formula & space group & case & functional & remark & result \\
\hline
amorphous TaAlYO$_x$ (Ta:Al:Y = 90:6:4) & - & - & ML-r2SCAN+rVV10 & a learned potential made the glass & mass density 7.26 g/cm^3 \\
AlAs0.1875P0.1875Sb0.625/In0.3125Al0.125Ga0.5625As on In0.625Al0.375As(001) & - & - & ML-HSE06 + spin-orbit coupling & this method failed a lab check & valence band offset of AlAs$_{0.1875}$P$_{0.1875}$Sb$_{0.625}$ with respect to In$_{0.3125}$Al$_{0.125}$Ga$_{0.5625}$As -0.02 eV \\
La$_2$YIn$_3$Ge$_2$Pt & P$\bar{6}$2m & - & ML-PBEsol & - & shear modulus μ 33.8 GPa \\
Sr$_2$SnP$_2$ & Ibam & tellurium atom occupying a phosphorus lattice site (TeP) & ML-r2SCAN+rVV10 with HSE06 band edges & further charges may be stable & acceptor level (0/-1) above E$_v$ 0.86 eV \\
Ni(001) bonded to LiTaO$_3$(10$\bar{1}$0) & - & - & ML-r2SCAN+rVV10 & this method failed a lab check & interfacial cleavage energy 1.50 J m-2 \\
Sr$_2$Mn$_2$As$_2$Pt$_2$O$_{11}$ & P2$_1$/c & - & ML-r²SCAN & - & ε$_{inf}$ 4.20 \\
iridium disulfide (IrS$_2$) & Pnma & fluorine atom occupying a sulfur lattice site (FS) & ML-HSE06 & further charges may be stable & acceptor level (0/-1) above E$_v$ 1.01 eV \\
HfCr$_2$CP & P$\bar{3}$m1 & - & ML-PBEsol & - & bulk elastic modulus 229 GPa \\
amorphous Si58Mg23La12Al7 oxide & - & - & ML-r²SCAN & a learned potential made the glass & ΔE$_{form}$ -3.05 eV/atom \\
I4/mmm Mn$_2$Au(110)/R$\bar{3}$ La$_4$Ti$_3$O$_{12}$(0001) interface & - & - & ML-r2SCAN+rVV10 & this method failed a lab check & work of separation (WoS) 1.21 J m-2 \\
solid solution of bismuth in ruthenium at a temperature of 750 K & - & - & ML-r²SCAN & - & grain boundary segregation free energy -1.03 eV \\
ScBO$_4$ & C2/c & (110)-oriented surface, from the bulk band edges & ML-r²SCAN & - & ionization potential (IP) 7.03 eV \\